Calculated results with some random noise added

Compound; Space group; System; Theory; Remark; Result
monoclinic HfO2; -; interstitial N as a nearest neighbour of an interstitial N atom; approximate HSE06; "the host may rearrange around N_i–N_i(-4); N_i–N_i(-4) may not be converged; N_i(-3) can rearrange into a lower defect; the host may rearrange around N_i(-3); N_i can rearrange into a lower defect"; pair binding energy at total charge -4 1.35 eV
β-Ga2O3; -; lithium substituting for gallium beside hafnium on the gallium site; approximate HSE06; -; ε(+1/0) above the valence band maximum 0.66 eV
4H-SiC; -; Cl on C's site next to Sc on Si's site; approximate HSE06; -; pair binding energy for a Fermi level at mid-gap 2.49 eV
HfZrO4; Pc; C on O's site next to Ga on Hf's site, an ordered alloy; approximate HSE06; -; stabilization energy of the pair in C_O(+2) + Ga_Hf(-1) → C_O–Ga_Hf(+1) 2.51 eV
CdTe; F-43m; K atom at an interstitial site, q = +1, zinc-blende; approximate r2SCAN; -; energy barrier for diffusion (excluding formation) (in all three dimensions) 1.27 eV
Sc2O3; Ia-3; Ge on Sc moving with a neighbouring V_Sc with charge -2, bixbyite; approximate r2SCAN; -; kinetic barrier to long-range diffusion (in all three dimensions) 2.83 eV
hafnon, HfSiO4; -; Br atom at an interstitial site, q = -1; approximate HSE06; In r2SCAN a form with the displaced host atom further from the guest, or the host further rearranged, lies up to 1.1 eV below the lowest compact form; activation energy for migration (along [0 0 1]) 0.18 eV
α-Al2O3; R-3c; Mg replacing an Al atom; approximate HSE06; -; E(+1/0) − E_VBM -0.13 eV